Rough figures, taken from calculations and perturbed at random.

Approximate HSE06 complex binding energy (Fermi level at the conduction band minimum, positive if bound) for a complex of a gallium-on-arsenic antisite and a substitutional selenium impurity at the arsenic site in zinc-blende GaAs: about 1.0 eV.
We report the approximate PBE0 complex binding energy (Li(Zn)′ + V(Zn)′ ⇌ (Li(Zn)-V(Zn))′′, positive if bound) for a complex of a substitutional lithium impurity at the zinc site and a zinc vacancy in wurtzite ZnO (P63mc, #186) (remark: Li_Zn probably holds its hole too weakly here) as -0.4 eV.
According to approximate HSE06, the complex binding energy (Fermi level in the middle of the gap, positive if bound) for P on S's site next to Ta on Mo's site in 2H-MoS2 (P63/mmc) equals about -0.59 eV.
Method: approximate HSE06; property: complex binding energy (Fermi level at the valence band maximum, positive if bound); structure: C on B's site next to a vacancy of B in BN (F-43m); value: 0.0 eV.
For the complex binding energy (Fermi level at the valence band maximum, positive if bound) for a complex of a substitutional nitrogen impurity at the oxygen site and a zinc vacancy in ZnGaInO4 (P2/m, #10, ordered alloy) (remark: the host may rearrange around N_O–v_Zn(+5); N_O–v_Zn(+5) may not be converged; N_O–v_Zn can rearrange into a lower defect; N_O(+5) may not be converged; the host may rearrange around v_Zn(+1); a lower state of v_Zn(+1) may be missing), the approximate HSE06 value is about 3.28 eV.
Applied to a complex of a substitutional boron impurity at the silicon site and a substitutional carbon impurity at the oxygen site in alpha-quartz SiO2 (remark: B_Si–C_O(+3) may not be converged; the host may rearrange around B_Si–C_O(+3)), approximate r2SCAN gives the complex binding energy (B(Si)^• + C(O)^•• ⇌ (B(Si)-C(O))^•••, positive if bound) as about 5.16 eV.
Entry for a complex of a substitutional carbon impurity at the oxygen site and a substitutional hafnium impurity at the aluminum site in alpha-Al2O3 (R-3c, #167): approximate PBE0 complex binding energy (C(O)^× + Hf(Al)^• ⇌ (C(O)-Hf(Al))^•, positive if bound) = about 0.11 eV.
Next is a complex of a substitutional carbon atom and a lattice vacancy in Si-I (remark: the host may rearrange around v_Si(-2)), where approximate r2SCAN puts the complex binding energy (C(Si)^× + V(Si)′′ ⇌ (C(Si)-V(Si))′′, positive if bound) at about 0.54 eV.
Next is Cd on Ga's site next to Te on P's site in zinc-blende GaP (F-43m), where approximate r2SCAN puts the complex binding energy (Cd(Ga)′ + Te(P)^• ⇌ (Cd(Ga)-Te(P))^×, positive if bound) at 0.46 eV.
For Sr on Hf's site next to Sr on Hf's site in HfZrO4 (Pc, an ordered alloy) (remark: the host may rearrange around Sr_Hf–Sr_Hf(+1); a lower state of Sr_Hf–Sr_Hf(+1) may be missing; the host may rearrange around Sr_Hf(+1)), the complex binding energy (Sr(Hf)^× + Sr(Hf)^• ⇌ (Sr(Hf)-Sr(Hf))^•, positive if bound) at the approximate HSE06 level of theory is 1.0 eV.
If approximate r2SCAN is used for O on S's site next to a vacancy of S in 2H-MoS2 (P63/mmc), the resulting complex binding energy (O(S)^× + V(S)′ ⇌ (O(S)-V(S))′, positive if bound) is about -0.04 eV.
As for Fe on Ga's site next to interstitial H in wurtzite GaN (P63mc), the complex binding energy (Fermi level in the middle of the gap, positive if bound) with approximate HSE06 comes out at about 0.6 eV.
Approximate HSE06 predicts the complex binding energy (Fermi level in the middle of the gap, positive if bound) for a complex of a substitutional aluminum impurity at the boron site and a substitutional aluminum impurity at the boron site in h-BN (P63/mmc, #194) (remark: Al_B–Al_B(0) has rearranged away from the named sites) to be about 0.3 eV.
